Calculated results with some random noise added

diamond cubic Si (space group Fd-3m), substitutional B on the Si site adjacent to substitutional N on the Si site
functional: approximate HSE06
binding energy (positive if they attract) (Fermi level at the valence band's top): 0.61 eV

monoclinic HfO2, C_O-N_O complex
functional: approximate HSE06
remark: a level of C_O–N_O may be missing
energy released by the reaction C_O(-2) + N_O(-1) → C_O–N_O(-3): -0.65 eV

alpha-Al2O3 (space group R-3c), 1NN complex of an extra Cu atom between lattice sites with substitutional Ca on the Al site
functional: approximate HSE06
+2/+1 level relative to the VBM: 1.23 eV

HfZrO4 (space group Pc), Si on the Hf sublattice directly beside the V_O defect, an ordered alloy
functional: approximate HSE06
reaction energy gain for Si_Hf(-1) + v_O(0) → Si_Hf–v_O(-1): 0.89 eV

rock-salt MgO, one Na atom in place of a host Mg atom adjacent to one Na atom in place of a host Mg atom
functional: approximate HSE06
neutral-state association energy: 0.98 eV

Ge (space group Fd-3m), interstitial F diffusion, diamond-cubic, charge -1
functional: approximate HSE06
migration energy (in all three dimensions): 1.04 eV

monoclinic ZrO2, interstitially diffusing K [+1]
functional: approximate r2SCAN
migration barrier (along [0 1 0]): 1.73 eV

quartz-type GeO2, one Y atom in place of a host Ge atom in the first coordination shell of an extra H atom between lattice sites
functional: approximate HSE06
remark: the host may rearrange around Y_Ge–H_i(+2); Y_Ge can rearrange into a lower defect; the host may rearrange around Y_Ge(+2); a lower state of Y_Ge(+2) may be missing
binding energy evaluated at the host's own trapped hole's level: 0.25 eV

zircon, ZrSiO4, substitutional Al on the Si sublattice next to a La_Zr substitution
functional: approximate HSE06
remark: the host may rearrange around Al_Si–La_Zr(+1)
binding energy of the pair in charge state +1: 0.77 eV

α-quartz SiO2, nearest-neighbor pair of substitutional boron on the silicon sublattice and an aluminum atom occupying a silicon site
functional: approximate HSE06
remark: the host may rearrange around Al_Si–B_Si(0)
thermodynamic charge transition level (0/-1) from the valence band: 2.22 eV

C (space group Fd-3m), Co in interstitial configuration in charge state 0, diamond-cubic, unpaired electrons: 1
functional: approximate r2SCAN
diffusion barrier (in all three dimensions): 0.48 eV

bixbyite In2O3 (space group Ia-3), Ga_In-H_i pair
functional: approximate HSE06
pair binding energy (Ga_In(0) + H_i(+1) → Ga_In–H_i(+1)): 0.25 eV

SiC (space group F-43m), interstitial iron diffusion, 3C, charge 0, unpaired electrons: 2
functional: approximate HSE06
migration energy (in all three dimensions): 2.84 eV

β-Si3N4, Ge-on-Si substitution immediately neighbouring the Si-on-N substitution
functional: approximate HSE06
remark: some electrons of Ge_Si–Si_N(-3) may be the host's own; Ge_Si–Si_N can rearrange into a lower defect
-1/-3 charge-state transition energy above the VBM: 5.29 eV

beta-Ga2O3, single Be atom replacing Ga directly beside Fe on the Ga sublattice
functional: approximate HSE06
binding energy for E_F pinned at the conduction band's bottom: -0.59 eV

w-AlN, C on N's site next to Li on Al's site
functional: approximate HSE06
remark: C_N–Li_Al(+5) can rearrange into a lower defect; C_N–Li_Al(+5) may not be converged; C_N–Li_Al(+4) can rearrange into a lower defect; C_N–Li_Al(+4) may not be converged; C_N–Li_Al can rearrange into a lower defect
thermodynamic charge transition level (+5/+4) from the valence band: 0.29 eV

rutile TiO2, substitutional Nb on the Ti site and Mg substituting for Ti side by side
functional: approximate HSE06
remark: sensitive to the host's soft mode; the host may rearrange around Mg_Ti–Nb_Ti(+1)
association energy for Mg_Ti(0) + Nb_Ti(+1) → Mg_Ti–Nb_Ti(+1): 0.32 eV

SnO (space group P4/nmm), +1 state of F substituting O and migrating via a O vacancy, tetragonal
functional: approximate HSE06
migration barrier (within the (0 0 1) plane): 1.25 eV

tetragonal SrTiO3 (space group I4/mcm), Mg replacing a Ti atom next to a Mg atom occupying a Ti site
functional: approximate HSE06
remark: sensitive to the host's soft mode; the perfect host can distort, which the reference lacks; the host may rearrange around Mg_Ti–Mg_Ti(0); the host may rearrange around Mg_Ti(0)
charge-neutral pair binding energy: -0.24 eV

hexagonal La2O3, Hf_La-Hf_La complex
functional: approximate HSE06
pair binding energy (Hf_La(+1) + Hf_La(+1) → Hf_La–Hf_La(+2)): 0.31 eV

wurtzite GaN, C_N-C_N complex
functional: approximate HSE06
binding energy of the +2 complex: 2.1 eV

wurtzite ZnO, indium in place of one zinc atom beside silver on the zinc site
functional: approximate HSE06
energy released by the reaction Ag_Zn(0) + In_Zn(+1) → Ag_Zn–In_Zn(+1): 0.28 eV

CdTe, Ni_int with charge 0, zinc-blende
functional: approximate r2SCAN
remark: The lowest form's or the saddle's largest moves, in the smaller cell and then in HSE06, add up to over 0.8 Å, so HSE06's value is less sure
hopping barrier for long-range diffusion (in all three dimensions): 0.02 eV

bixbyite Sc2O3, N occupying one O site paired with the Sc monovacancy at nearest-neighbour distance
functional: approximate HSE06
binding energy (Fermi level at the conduction band's bottom): -1.6 eV